# Properties predicted by machine learning for real and hypothetical materials

formula & method & remark & low-frequency dielectric constant \\
\hline
non-crystalline Zr$_{0.48}$Ba$_{0.23}$Ta$_{0.18}$Si$_{0.11}$O$_{1.86}$ & ML-r²SCAN & a learned potential made the glass & 16.9 \\
non-crystalline SiHfO$_x$N$_y$ (Si:Hf = 55:45, O:N = 95:5) & ML-r²SCAN & a learned potential made the glass & 8.9 \\
non-crystalline AlBaHfLuO$_x$N$_y$ (Al:Ba:Hf:Lu = 60:22:10:8, O:N = 84:16) & ML-r²SCAN & a learned potential made the glass & 11.6 \\
non-crystalline Sb$_{0.34}$S$_{0.66}$ & ML-r²SCAN & a learned potential made the glass & 18.2 \\
amorphous Sb34Ge18Se48 & ML-r²SCAN & a learned potential made the glass & 23.9 \\
amorphous Sb21Ag79 & ML-r²SCAN & a learned potential made the glass & 21.4 \\
non-crystalline La$_{0.64}$Ti$_{0.24}$Sr$_{0.12}$O$_{1.56}$ & ML-r²SCAN & a learned potential made the glass & 23.0 \\
amorphous Ge13Si9Se78 (at.%) & ML-r²SCAN & a learned potential made the glass & 7.15 \\
amorphous Al77La23 oxide & ML-r²SCAN & a learned potential made the glass & 12.5 \\
amorphous As43Te36Se21 & ML-r²SCAN & a learned potential made the glass & 19.3 \\
non-crystalline Ta$_{0.47}$Si$_{0.37}$Hf$_{0.16}$O$_{2.235}$ & ML-r²SCAN & a learned potential made the glass & 10.5 \\
non-crystalline W$_{0.55}$Zn$_{0.31}$Sn$_{0.14}$O$_{2.24}$ & ML-r²SCAN & a learned potential made the glass & 11.3 \\
non-crystalline Y$_{0.61}$In$_{0.25}$Ti$_{0.14}$O$_{1.57}$ & ML-r²SCAN & a learned potential made the glass & 19.2 \\
non-crystalline Hf$_{0.88}$Sr$_{0.12}$O$_{1.88}$ & ML-r²SCAN & a learned potential made the glass & 18.0 \\
amorphous La0.71Ge0.29O0.46N0.79 & ML-r²SCAN & a learned potential made the glass & 25.8 \\
non-crystalline Ga$_{0.45}$La$_{0.34}$In$_{0.18}$Zr$_{0.03}$O$_{1.515}$ & ML-r²SCAN & a learned potential made the glass & 17.3 \\